Machine-learning estimates, not calculations

Fm-3m YH2(111) on I-42d CuGaS2(101) was studied in estimated r2SCAN+rVV10 (remark: this method failed a lab check: work of separation), where its W_sep equals 1.53 J/m^2.
P43212 Cu2S(101) on I4/mmm K2MgH4(001) was studied in estimated r2SCAN+rVV10, where its W_sep equals 0.62 J/m^2.